Surrogate-model predictions for known or invented materials (not calculations).

ML-DFT (r2SCAN) run on Te4Cu4S9 (Pnma) finished: estimated least direct gap with spin-orbit coupling = 0.70 eV
ML-r²SCAN+U+rVV10 run on C4H12N2O10F2Cr2 (P21/c), (001) face, from the bulk band edges finished: electron affinity = 4.15 eV